Surrogate-model predictions

* P4/mmm MnGa(001) on P4/mmm FeNi(101): ML-estimated r²SCAN+rVV10 interface separation energy 4.08 J/m²
* tetragonal molybdenum dioxide (001)/germanium (111): ML-estimated r²SCAN+rVV10 (remark: this method failed a lab check: work of separation) interface separation energy 1.42 J/m²